Machine-learning estimates, not calculations

Compound; Space group; Case; Method; Result
4H-SiC; -; O_C-Li_i pair; ML-predicted HSE06; energy lowering upon pairing, O_C(0) + Li_i(+1) → O_C–Li_i(+1) 1.36 eV
diamond cubic Si; Fd-3m; substitutional Pt on the Si site adjacent to a single Au atom replacing Si; ML-predicted HSE06; binding energy (positive if they attract) (Au_Si(-1) + Pt_Si(-1) → Au_Si–Pt_Si(-2)) 1.39 eV
anatase TiO2; I41/amd; Cl at a site normally held by O with Sn on the Ti sublattice as its nearest neighbour; surrogate HSE06; neutral binding energy -0.03 eV
baddeleyite-type HfO2; -; As on Hf's site next to S on O's site; ML-HSE06; binding energy (positive if they attract) (As_Hf(+1) + S_O(0) → As_Hf–S_O(+1)) 1.6 eV
monoclinic ZrO2; -; extra Fe atom between lattice sites and the Be-on-Zr substitution on neighbouring sites; ML-HSE06; binding energy (positive if they attract) (Be_Zr(-2) + Fe_i(+2) → Be_Zr–Fe_i(0)) 2.39 eV
alpha-Al2O3; R-3c; 1NN complex of Sn on the Al sublattice with the Sn-on-Al substitution; ML-estimated HSE06; binding energy of the pair in charge state -2 0.12 eV
wurtzite AlN; -; interstitial Ni beside a Ba atom occupying an Al site; ML-estimated HSE06; Fermi-level-dependent binding energy at the conduction band's bottom 0.45 eV
quartz-type GeO2; -; Cd-on-Ge substitution and the Fe-on-Ge substitution side by side; ML-HSE06; complex binding energy, Cd_Ge(-2) + Fe_Ge(-1) → Cd_Ge–Fe_Ge(-3) -1.33 eV